Estimates only: a machine-learned model predicted what each named method would give, and no value below is a calculation or measurement. Some random noise has been added.

Question: For an interface between NbGe2 (CrSi2 type) and Ge(110) containing C on a host lattice site (remark: an idealized interface), what is the segregation energy (dopant energy at the best interface site minus that inside the semiconductor) in estimated r2SCAN? Answer: about -0.5 eV.
The interface segregation energy (lowest-energy interface site minus semiconductor bulk site) obtained with estimated r2SCAN for Sc at an interstitial site at the YPd3/Ge(001) interface (remark: an idealized interface) is -1.29 eV.
If estimated r2SCAN is used for substitutional Bi where VRh3 meets SiGe(001) (remark: an idealized interface), the resulting best-site segregation energy is -1.6 eV.
Within the estimated r2SCAN approximation, the interfacial dopant segregation energy for the Mg_Si substitutional defect at the interface between Os and Si(111) (remark: an idealized interface) takes the value -3.5 eV.
The estimated r2SCAN result for the segregation energy per atom (most stable interface position minus a position inside the semiconductor) of the H_i defect at the interface that Si(001) forms with Nb (remark: an idealized interface) is -1.5 eV.
In this work, the dopant segregation energy (best interface site relative to the semiconductor interior, negative if the interface is preferred) for a single Sc interstitial at the interface of Si(110) with an overlayer of Pd2Ga (relaxed from COD 8102983) (remark: an idealized interface) at the estimated r2SCAN level is -2.2 eV.
Note that the estimated r2SCAN interfacial segregation energy for one B atom in place of a host Si atom at the interface of ScSi (CrB type) on Si(111) (remark: an idealized interface) is about -0.9 eV.
Estimated r2SCAN predicts the segregation energy per dopant atom for a single N atom replacing Ge at the interface that Ge(111) forms with VSn2 (remark: an idealized interface) to be about -3.0 eV.
With exchange and correlation described by estimated r2SCAN, the segregation energy (dopant energy at the best interface site minus that inside the semiconductor) for Be at a site normally held by Si at the plane of contact between TiOs and Si(111) (remark: an idealized interface) is about -2.07 eV.
For a system consisting of Al at an interstitial site located at the Ge(110)/Tl boundary (remark: an idealized interface), the estimated r2SCAN interface segregation energy (lowest-energy interface site minus semiconductor bulk site) is about -2.7 eV.
The entry for a single vanadium interstitial at the interface between CoSi2 and SiGe(001) (remark: an idealized interface) records the estimated r2SCAN best-site segregation energy (interface minus semiconductor interior) as -4.0 eV.
Property: segregation energy (final minus initial energy as the dopant leaves the semiconductor interior for the best interface site); system: one Ge atom in place of a host Si atom at the boundary between Si(001) and a film of ZrNi3 (remark: an idealized interface); estimated r2SCAN value: about -0.2 eV.
In this work, the interfacial dopant segregation energy for Ir2Si on SiGe(110) with an extra Cu atom between lattice sites at the interface (remark: an idealized interface) at the estimated r2SCAN level is about -1.88 eV.
Modelling C on the Si sublattice located at the Si(001)/LaCu2 (relaxed from COD 1524225) boundary (remark: an idealized interface) with estimated r2SCAN, one finds that the minimum segregation energy (interface minus semiconductor interior, at the most favourable site) is about -0.64 eV.
Here the best-site segregation energy for an interface between Sb and SiGe(110) containing an interstitial Ni atom (remark: an idealized interface) is given by estimated r2SCAN as -0.80 eV.
Note that the estimated r2SCAN dopant segregation energy for substitutional Mg at an interface site in the Bi/Si(001) stack (remark: an idealized interface) is about -1.8 eV.
At the estimated r2SCAN level, the interface segregation energy (lowest-energy interface site minus semiconductor bulk site) for Ge on a host lattice site sitting between the amorphous AlO1.29N0.14 film and the Si(001) surface (remark: an idealized interface; a learned potential made the glass) is about 0.2 eV.
Method: estimated r2SCAN; property: segregation energy per atom (most stable interface position minus a position inside the semiconductor); structure: Se occupying one Si site at the Zr5Te4 (relaxed from COD 8101423)/Si(110) interface (remark: an idealized interface); value: -2.66 eV.
